Surrogate-model predictions for known or invented materials (not calculations)

compound	symmetry	system	theory	result
LaNiPdGa2	P4/nmm	-	ML-r2SCAN meta-GGA	resistivity times mean free path along best axis 10 ×10⁻¹⁶ Ω m²
N6H8O4	No. 2	-	ML-r²SCAN+rVV10 shifted to the HSE06 gap	predicted onset above band gap 0.09 eV
KZnYTe3	Cmcm	-	ML-r²SCAN+rVV10	hole mass (along c) 1.2 m_e
Y4Pd2Al5	No. 10	-	ML-r2SCAN meta-GGA	interband ε2 (2 eV) 15
Cu2AsPO7	No. 160	-	ML-r²SCAN+U	electron mass (in the ab plane) 11 m_e
NbIr3Ga2	No. 12	-	ML-r2SCAN meta-GGA	hydrostatic bulk modulus 246 GPa
ScWN3	No. 63	for T = 300 K	ML-r2SCAN meta-GGA	lattice thermal diffusivity 6 mm²/s
Au3ZnGa	No. 12	-	ML-r2SCAN meta-GGA	wavelength (dip in reflectance) 528 nm
Ta3Zn8Co4Ag3	No. 156	-	ML-r2SCAN meta-GGA	absorption of a small sphere in water (400 to 700 nm) 13 μm²/μm³
Ag2CdSiS4	Pmn21	-	ML-r2SCAN meta-GGA	elastic constant (C66) 15 GPa
Fr2AgZn(SCN)5	No. 31	-	ML-r²SCAN shifted to the HSE06 gap	refractive index at 589 nm (along c) 1.8
CaCd2CrN4	No. 31	-	ML-r2SCAN meta-GGA	largest thickness coupling k2 4.3 %